Neural-network predictions for known or invented materials (not simulated directly):

With ML-r²SCAN, we obtain for the strontium aluminum fluoride SrAlF6 in R-3m, #166 a best-axis ρλ of 38.1 ×10⁻¹⁶ Ω m².
With ML-r²SCAN, we obtain for TiIrPdCu intermetallic in Pmmm, #47 a best-axis ρλ of 23.7 ×10⁻¹⁶ Ω m².
Calculations on LaYNi10 intermetallic in Pmmm, #47 with ML-r²SCAN yield a best-axis ρλ of 10.7 ×10⁻¹⁶ Ω m².
Calculations on Mg4Cu5Al intermetallic in P-1, #2 with ML-r²SCAN yield a best-axis ρλ of 10.4 ×10⁻¹⁶ Ω m².
With ML-r²SCAN, we obtain for TaV2Ni6Pd3 intermetallic in Fmmm, #69 a best-axis ρλ of 14.4 ×10⁻¹⁶ Ω m².
Calculations on the rhodium manganese boride Rh2Mn3B6 in P3_112, #151 with ML-r²SCAN yield a best-axis ρλ of 21.9 ×10⁻¹⁶ Ω m².
Calculations on Ni5In3 intermetallic in R32, #155 with ML-r²SCAN yield a best-axis ρλ of 13.3 ×10⁻¹⁶ Ω m².
Calculations on Ta5Ni2 intermetallic in I4/mmm, #139 with ML-r²SCAN yield a best-axis ρλ of 7.9 ×10⁻¹⁶ Ω m².